Estimated by a model fitted to DFT

estimated r²SCAN+rVV10 gives C2/m TaSb2(20-1) on C2/m NbTe2(10-1) a work of interfacial separation of 0.7 J/m^2.